Estimates, from a fitted model

compound | ML-estimated band gap E_g [electron volts]
Al2BaHgSe5, 2.57
Pt0.96Ir0.04O2, 1.32
Na2PtSe10, 1.43
K4SiS4, 3.59
In5KS8, 2.19
NaBi3(ClO2)2, 3.14
Bi1.44Sb0.56Te3, 0.15
YOBr0.88I0.12, 5.30
MnSb1.9Nb0.1O6, 1.94
Cd0.04In0.96Te0.07As0.93, 0.56
Cl6InKRb2, 4.55
Pb1.2Sr0.8Ti4O9F2, 3.04
CdGeK2S4, 3.26
Ag4GeS4, 1.95
As3BiK4Se7, 1.15
N3ScW, 1.74
AgDy2I7, 3.21
Cd5NiO6, 2.14
Na5O4Tl (P42/nmc, No. 137), 2.47
CdO0.93F0.07, 2.70
W0.402Cr0.268O2, 2.07
Li3Sr3PS7, 3.29
Na3Se4Ta (P-43m, No. 215), 2.85
MgO6WZn2, 3.73
Be0.7Mg0.3O, 9.01
AlCuSeTe, 2.30
Ca2Cr4O22TiZn6, 2.29
MgSi0.94Se0.06O3, 7.26
Cd2Cu3S8Si3, 2.63
Tl3.6Cd0.4Te3Pb, 0.47
Na0.12K1.88SrTa2O7, 3.82
BrGa12H12K3, 3.41